## (20-25)-oriented SrRaTe2 surface (R-3m)
ML-RPBE results
E_ads(Cl) from RPBE: -0.3 eV

## In(101)/monolayer PdSe2
ML-r²SCAN+rVV10 with HSE06 band edges results
remark: this method failed a lab check
Ec − EF at the interface: 0.6 eV

## (3-1-21)-oriented Ga2Mg3S6 surface (R3)
ML-r²SCAN+rVV10 results
surface energy per unit area: 0.7 J m-2

## Ni2TlCs3Te3S (P21)
ML-r²SCAN+rVV10 results
remark: without LO-TO splitting
top zone-centre optical mode: 330 1/cm

## PaGdBa2O6 (Fm-3m)
ML-DFT-r2SCAN results
electron band mass: 13 m₀

## non-crystalline Si73C27 (at.%, ρ = 2.694 g/cm³)
ML-DFT-r2SCAN results
remark: a learned potential made the glass
static relative permittivity: 18

## Si3Ni12SnO20 (Pc)
ML-r²SCAN+U results
formation energy from the elements: -1.7 eV atom⁻¹

## (110)-oriented RbClF surface (I4/mmm), from the bulk band edges
ML-DFT-HSE06 results
ionisation energy: 7.0 eV

## amorphous Si62Ge25Zr13 oxide
ML-r²SCAN+rVV10 results
remark: a learned potential made the glass
modulus of elasticity: 61 GPa

## (10-1)-oriented Sc2La2Fr2O7 surface (C2/c), from the bulk band edges
ML-DFT-r2SCAN results
ionisation energy: 4.2 eV

## ordered Mg0.75Zn0.25O (Pmmm)
ML-DFT-r2SCAN results
estimated bandgap energy: 3.8 eV

## GaNiLa3S7 (P63), S diffusion via vacancies, ion charge: -2, path: the easiest
ML-r²SCAN on a learned potential's paths results
migration barrier: 1.1 eV